Neural-network predictions for materials that may not exist (not simulated directly):

Calculations on amorphous Hf53Nb25Zr22 oxide with ML-r2SCAN+rVV10 (remark: a learned potential made the glass) yield a formation energy per atom of -3.48 eV per atom. With ML-HSE06+D3, we obtain for Br<sub>2</sub>FIr (space group Pnma) a predicted band gap of 2.84 eV. Calculations on single-layer BiOBr contacted by RuO<sub>2</sub>(110) with ML-r2SCAN+rVV10 with HSE06 band edges (remark: this method failed a lab check) yield a Schottky barrier to the conduction band of 0.31 eV. With ML-r²SCAN, we obtain for the Ni<sub>3</sub>Si/a-Al<sub>2</sub>O<sub>3</sub> interface (remark: a learned potential made the glass) an unrelaxed W<sub>sep</sub> of 1.30 J m⁻². Calculations on CrIrTb (space group P-62m) with ML-r²SCAN yield a ΔE<sub>f</sub> of -0.54 eV per atom. Calculations on K<sub>9</sub>Te<sub>5</sub>TlZn<sub>5</sub> (space group P4<sub>2</sub>/m) with ML-r2SCAN+rVV10 yield a modulus of rigidity (G) of 10.3 GPa. Calculations on BaO<sub>4</sub>S (space group P4<sub>2</sub>/mcm) with ML-r²SCAN yield a conduction-band effective mass of 0.56 m0. Calculations on scheelite-type F<sub>4</sub>SrZn with ML-r²SCAN yield an electronic dielectric permittivity ε<sub>el</sub> (r2SCAN meta-GGA) of 2.22.